Surrogate-model predictions

Formula  Space group  System  Functional  Remark  0/-1 level below the conduction band minimum [eV]
cubic Sc2O3  Ia-3  Si on O's site next to interstitial Li  ML-HSE06  shallow levels aren't counted  2.23